Rough figures, taken from calculations and perturbed at random

Q: What does approximate HSE06 give for the F_O-F_O pair in wurtzite BeO?
A: The binding energy (positive if they attract) (F_O(-1) + F_O(-1) → F_O–F_O(-2)) is 0.68 eV.

Q: What does approximate HSE06 give for the Si_Hf-Y_Hf complex in polar orthorhombic HfO2?
A: The thermodynamic charge transition level (-1/-3) from the valence band is 5.22 eV.

Q: What does approximate r2SCAN give for diffusing Ge interstitials carrying total charge 0 in rhombohedral LaAlO3 (remark: r2SCAN's barrier changed by -0.39 eV from the smaller supercell to the larger, so it may not be converged in the cell's size)?
A: The migration barrier (in all three dimensions) is 1.62 eV.

Q: What does approximate HSE06 give for the nearest-neighbour configuration of a vacancy on the Si sublattice and Ge at a site normally held by Si in β-Si3N4 (remark: Ge_Si–v_Si can rearrange into a lower defect; v_Si can rearrange into a lower defect)?
A: The fixed-charge binding energy for Ge_Si(0) + v_Si(-1) → Ge_Si–v_Si(-1) is 0.51 eV.